None of the values below was calculated or measured; each is a machine-learned estimate of what the named method would yield. Some random noise has been added.

The entry for the first-neighbour pair formed by Pt substituting for Ge and the Cu-on-Ge substitution in germanium records the ML-estimated HSE06 neutral-state binding energy as 0.53 eV.
Next is substitutional Ni on the Si site and one Fe atom in place of a host Si atom on neighbouring sites in SiGe, ordered as zinc blende (the real alloy is random), where ML-estimated HSE06 puts the complex binding energy (sum of the two neutral formation energies minus that of the neutral pair) at 0.39 eV.
Property: binding energy of the added interstitial; system: S at an interstitial site trapped by a vacancy whose nearest neighbours include three Mg in Ge (remark: all defects neutral); ML-estimated HSE06 value: 4.9 eV.
Our ML-estimated HSE06 estimate of the capture energy (drop in energy on adding one neutral interstitial to the neutral cluster) for a single Mg4V defect in Ge (Fd-3m) with the Pt interstitial attached is 3.16 eV.
In the case of an extra Ta atom between lattice sites next to the H_i defect in germanium, the pair dissociation energy (energy needed to split the neutral pair into isolated neutral defects) from ML-estimated HSE06 is 1.70 eV.
